Estimated by a model fitted to DFT

estimated HSE06 predicts that P_i diffusion in anatase TiO2 (q=+3) has a migration barrier of 1.73 eV.

estimated HSE06 predicts that a Be–Cl defect pair (Be_Zr–Cl_O) in monoclinic ZrO2 (remark: shallow levels aren't counted) has a (+/−) level relative to the valence band maximum of 1.32 eV.